Estimated by a model fitted to DFT

Compound; Case; Theory; Remark; Result
4H-CSi; Sn-Cl pair (SnSi–ClC); ML-HSE06; -; binding energy (positive if they attract) (Cl_C(+3) + Sn_Si(0) → Cl_C–Sn_Si(+3)) 0.02 eV
monoclinic HfO2; Cr-Co pair (Cr(i)–Co(i)); estimated HSE06; shallow levels aren't counted; transition level above valence band (+1/0) 4.09 eV